Surrogate-model predictions for possibly hypothetical materials

## In1 Sb1 Se1 (space group #6)
ML-r2SCAN results
shear modulus μ: 9.1 GPa